These calculated values have been blurred a little, so none is exact.

At the approximate r2SCAN level, the minimum segregation energy for a solid solution of zinc in silver at a temperature of 550 K is -0.35 eV.
In approximate HSE06, the (2+/0) transition level above the valence band associated with In_Hf–C_O in baddeleyite-type hafnium dioxide (remark: the host may rearrange around C_O–In_Hf(+2)) is about 3.22 eV.
For H_i–La_Hf in o-hafnium dioxide (Pca21) (remark: the host may rearrange around La_Hf–H_i(+2)), approximate HSE06 gives the (2+/+) double donor level above the valence band as about 0.55 eV.
The ideal work of separation with unrelaxed surfaces obtained with approximate r2SCAN for HfO2 covered by largely disordered CuTi, interfacial oxygen 4.5 nm⁻² (remark: a learned potential made the glass) is about 3.61 J/m².
Next is Mn_i–Ga_Si in c-elemental silicon, where approximate HSE06 puts the association energy (> 0 is attractive) for neutral pair from neutral constituents at 1.5 eV.
